Rough figures, taken from calculations and perturbed at random

crystal  space group  case  method  remark  result
Al2O3  C2/m  Sn(i)(0), θ-phase  approximate HSE06  -  kinetic barrier to long-range diffusion (along [0 1 0]) 0.42 eV
HfO2  Pca21  F on the O sublattice paired with the Sr_Hf substitutional defect at nearest-neighbour distance  approximate HSE06  the host may rearrange around F_O–Sr_Hf(+1)  E_C − ε(+1/-1) 4.98 eV